These calculated values have been blurred a little, so none is exact

Within approximate DFT-HSE06, a defect pair of As-site C and an As-on-Ga antisite defect in zinc-blende gallium arsenide (space group F4̄3m, no. 216) is found to have a transition level above valence band (0/-1) of 0.7 eV.
A defect pair of H at an interstitial site and Hf-site Sr in hafnium oxide (space group Pca2₁, no. 29) was studied in approximate DFT-HSE06, where its binding energy (positive if they attract) (Sr_Hf(-2) + H_i(+1) → Sr_Hf–H_i(-1)) equals 0.52 eV.
A defect pair of H at an interstitial site and Zr-site Al in monoclinic zirconia (space group P2₁/c, no. 14) was studied in approximate DFT-HSE06, where its binding energy (positive if they attract) (between neutral defects) equals 4.84 eV.
Within approximate DFT-HSE06, a defect pair of Li at an interstitial site and O-site N in B4 zinc oxide is found to have a binding energy (positive if they attract) (N_O(-1) + Li_i(+1) → N_O–Li_i(0)) of 0.69 eV.
A defect pair of In-site Zn and In-site W in cubic indium oxide was studied in approximate DFT-HSE06, where its binding energy (positive if they attract) (between neutral defects) equals 3.42 eV.
Within approximate DFT-HSE06, Si on Al's site next to interstitial H in theta-Al2O3 (space group C2/m) is found to have a binding energy (positive if they attract) (between neutral defects) of 3.57 eV.
A defect pair of Al-site Mg and Al-site Mg in wurtzite aluminum nitride (space group P6₃mc, no. 186) was studied in approximate DFT-HSE06, where its binding energy (positive if they attract) (Mg_Al(0) + Mg_Al(0) + h⁺ → Mg_Al–Mg_Al(+1)) equals 0.09 eV.
Within approximate DFT-HSE06, a defect pair of Mg-site Ga and Mg-site Ga in magnesium oxide (space group Fm3̄m, no. 225) is found to have a transition level below conduction band (+2/0) of 1.5 eV.
Within approximate DFT-HSE06, Ge on Si's site next to a vacancy of Si in 4H-SiC (space group P63mc) (remark: Ge_Si–v_Si can rearrange into a lower defect) is found to have a transition level above valence band (-1/-2) of 2.41 eV.
Ga on Si's site next to Zn on Si's site in diamond cubic Si (space group Fd-3m) was studied in approximate DFT-HSE06, where its binding energy (positive if they attract) (Fermi level at the valence band's top) equals 1.24 eV.
A defect pair of Hf-site W and Hf-site Sr in HZO (space group Pc, no. 7) (chemically ordered alloy) was studied in approximate DFT-HSE06 (remark: the host may rearrange around Sr_Hf–W_Hf(+2)), where its transition level above valence band (+2/0) equals 1.41 eV.
Within approximate DFT-HSE06, a defect pair of Ti-site Sc and Ti-site Al in tetragonal strontium titanate (remark: sensitive to the host's soft mode; the perfect host can distort, which the reference lacks) is found to have a binding energy (positive if they attract) (Al_Ti(-1) + Sc_Ti(-1) → Al_Ti–Sc_Ti(-2)) of 0.08 eV.
A vacancy of O next to a vacancy of O in rutile GeO2 (space group P42/mnm) was studied in approximate DFT-HSE06, where its binding energy (positive if they attract) (Fermi level at mid-gap) equals 0.61 eV.
Within approximate DFT-r2SCAN, the S–vacancy pair moving on the O sublattice in tetragonal tin monoxide (neutral) (remark: The lowest form's or the saddle's largest moves, in the smaller cell and then in HSE06, add up to over 0.8 Å, so HSE06's value is less sure) is found to have a migration barrier (within the (0 0 1) plane) of 1.22 eV.
A defect pair of N-site O and B-site Mg in h-boron nitride (space group P6₃/mmc, no. 194) was studied in approximate DFT-HSE06, where its transition level above valence band (+1/0) equals 0.9 eV.
A defect pair of O-site F and O-site C in low quartz (silica) was studied in approximate DFT-HSE06 (remark: C_O–F_O(0) has rearranged away from the named sites; the host may rearrange around F_O(0)), where its binding energy (positive if they attract) (between neutral defects) equals 4.56 eV.